Estimated by a model fitted to DFT

O-terminated PdCoO2(0001)–Cu(111) interface by ML-estimated r2SCAN+rVV10 (remark: this method has passed no lab check, and failed one on pairs that react) → interface separation energy 3 J/m²
Mo3Ga(100) on top of Al(111) by ML-estimated r2SCAN+rVV10 → work of separation per unit area 4.1 J/m²